Estimates, from a fitted model

Table. ML-estimated bandgap [eV].
Ba₂Co₀.₀₈Zn₀.₉₂Se₃ 2.32
Al₁.₉Ga₀.₁O₃ (R3̄c, no. 167) 8.49
Gd₀.₁₅Bi₂.₈₅SbO₇ 2.96
Al₀.₀₂Ga₀.₉₈N 3.39
BaZr3GeS9 2.19
Rb0.7Cs0.3AlRe2O6 1.30
CsSn2F7 4.77
Ta₁₁(TlO₆)₅ 3.35
La₂.₅Y₀.₅WCl₃O₆ 3.75
Te₀.₁₉Se₀.₈₁ 1.46
SrSe₀.₇Te₀.₃ 3.64